README: all listed values are machine-learned estimates of what the stated method would give and should not be cited as calculations or measurements. Some random noise has been added.

For the complex formed when the Ag interstitial joins a monovacancy with two Te substituted in its first shell in Ge, the incremental binding energy (separate cluster and interstitial minus the combined complex, all neutral) at the estimated HSE06 level of theory is 2.72 eV.
The estimated HSE06 number for the binding energy (neutral pair relative to its separate neutral parts, positive if bound) of Bi on the Ge sublattice with a single Cr interstitial as its nearest neighbour in Ge (Fd-3m) is 0.1 eV.
Applied to substitutional Fe on the Si site and Ba occupying one Si site in adjacent positions in the Si lattice, estimated HSE06 gives the binding energy (separated minus paired, all defects neutral) as 1.7 eV.
The value we adopt for the estimated HSE06 interstitial detachment energy (cost of moving the added interstitial far from the cluster, all species neutral) of a cluster of two Al substituted next to a vacancy in silicon with an extra Hf atom between lattice sites attached is 2.25 eV.
Using estimated HSE06, we find that the binding energy (neutral pair relative to its separate neutral parts, positive if bound) for the first-neighbour pair formed by the Mn_i defect and an interstitial Mo atom in germanium is 1.4 eV.
Using estimated HSE06, we find that the defect-pair binding energy for SiGe, ordered as zinc blende (the real alloy is random) containing the Sr_Ge substitutional defect and a single vanadium atom replacing Si as nearest neighbours (remark: all defects neutral) is about 3.2 eV.
Estimated HSE06 puts the pairing energy (isolated neutral defects minus neutral pair, positive if bound) for the nearest-neighbour pair of the B interstitial and Pd at a site normally held by Ge in Ge (Fd-3m) at about 3.1 eV.
